1. Cu<sub>3</sub>Sn(100)/cubic ZrO<sub>2</sub>(111) interface: ML-r2SCAN+rVV10 (remark: this method failed a lab check) separation work 0.64 J m⁻²
2. LaOS(201)/Ta<sub>3</sub>N<sub>5</sub>(001) interface: ML-r2SCAN+rVV10 (remark: this method failed a lab check) separation work 1.56 J m⁻²
3. Pt(111)/Ti<sub>5</sub>Si<sub>3</sub>(10-10) interface: ML-r2SCAN+rVV10 (remark: this method failed a lab check) separation work 5.94 J m⁻²
4. Ir<sub>4</sub>Si<sub>5</sub>(100)/cubic SrZrO<sub>3</sub>(110) interface: ML-r2SCAN+rVV10 (remark: this method failed a lab check) separation work 1.99 J m⁻²